Estimates, from a fitted model

# ML-estimated total thermal conductivity [W/(m K)]; ML-estimated bulk modulus [gigapascals]; ML-estimated volume per atom V₀ [Å³]; ML-estimated formation enthalpy [eV/atom]; ML-estimated melting point [K]
TmAsPd | 2.34, 117, 18.75, -1.2, 1800
ZrAu | 36.9, 141, 19.63, -0.59, 1900
In4SiTe4Se8 | 0.56, 23.1, 29.8, -0.44, 920
P4/nmm CeSbCS<sub>2</sub> | 1.54, 46.9, 22.4, -1.0, 1300
P2<sub>1</sub>/c Tl<sub>3</sub>AgSe<sub>2</sub> | 0.350, 28.8, 27.3, -0.32, 780
Rb<sub>3</sub>VSe<sub>4</sub> | 0.73, 16.8, 34.4, -1.2, 990
ZnSnAs<sub>0.56</sub>P<sub>1.44</sub> | 3.77, 68, 23.2, -0.29, 1100
Sr<sub>3</sub>MoO<sub>6</sub> | 1.93, 112, 14.56, -2.9, 2300
CaAu2(TeO4)4 | 3.60, 66, 13.90, -1.1, 1000
CoBiS | 3.30, 100, 18.26, -0.31, 1100
Sr3In2Ga6BSb11 | 1.54, 46.7, 28.4, -0.37, 950
K2TiTeO6 | 5.00, 134, 12.51, -2.2, 1600
Rb1.8K0.2Cr2O7 | 1.31, 20.4, 17.78, -1.9, 720
RbLaSe<sub>1.2</sub>S<sub>0.8</sub> | 1.82, 37.4, 32.3, -2.1, 1600
Lu<sub>2</sub>Cl<sub>3</sub> | 1.83, 31.9, 25.7, -2.1, 1200
Rb<sub>6</sub>Na<sub>6</sub>Sc<sub>3</sub>TeH<sub>19</sub> | 1.60, 20.6, 17.61, -0.49, 820
O<sub>7</sub>Sm<sub>3</sub>Ta | 1.18, 143, 13.94, -3.7, 2500
Fe<sub>0.92</sub>Bi<sub>1.08</sub>S<sub>3</sub>O<sub>19.75</sub>H<sub>15.5</sub> | 1.55, 28.7, 10.10, -1.2, 580
NaTb(WO<sub>4</sub>)<sub>2</sub> | 2.64, 113, 12.69, -2.7, 1500
Gd0.01Y0.99Si1.67 | 11.5, 92, 19.17, -0.72, 1700
Si<sub>0.75</sub>Sn<sub>0.25</sub> | 29.5, 79, 23.0, 0.03, 1200
LiGaO<sub>1.2</sub>S<sub>0.8</sub> | 7.6, 71, 14.15, -1.9, 1500
Cmcm Rb<sub>2</sub>HfSe<sub>3</sub> | 0.89, 21.0, 33.2, -1.5, 1300
Nd<sub>0.01</sub>Yb<sub>0.99</sub>PO<sub>4</sub> | 5.3, 146, 11.59, -3.3, 2000
NaTlTe | 0.52, 19.3, 31.3, -0.60, 810
Si<sub>0.75</sub>Ge<sub>0.25</sub>C | 129, 216, 10.75, -0.25, 2500
Sr(HO)<sub>2</sub> | 8.1, 31.8, 11.96, -2.0, 1000
BaGa2SiSe6 | 0.65, 39.5, 26.1, -1.1, 1200
NaIr(SO<sub>4</sub>)<sub>2</sub> | 3.48, 45.9, 12.25, -1.4, 930
Ba<sub>0.62</sub>Ca<sub>0.38</sub>F<sub>2</sub> | 2.94, 62, 16.77, -4.2, 1500
Mn<sub>2</sub>PbCl<sub>6</sub> | 0.94, 27.0, 24.7, -1.4, 820
BaCu<sub>2</sub>S<sub>1.8</sub>Se<sub>0.2</sub> | 0.64, 64, 19.82, -1.1, 1500